Properties predicted by machine learning (not calculations):

RbInTe$_{2}$ in I4/mcm, (110) face by ML-DFT-r2SCAN → ionization potential 3.4 eV
Sn$_{4}$MoO$_{6}$ in R-3c, (11-20) face by ML-DFT-r2SCAN → ionization potential 4.6 eV
Ca$_{3}$Sc$_{2}$Sn$_{3}$S$_{12}$ in Pmc2$_{1}$, (010) face by ML-r2SCAN+rVV10 → ionization potential 6.3 eV
GeW$_{2}$O$_{8}$ in P2/c, (010) face by ML-DFT-r2SCAN → ionization potential 9.0 eV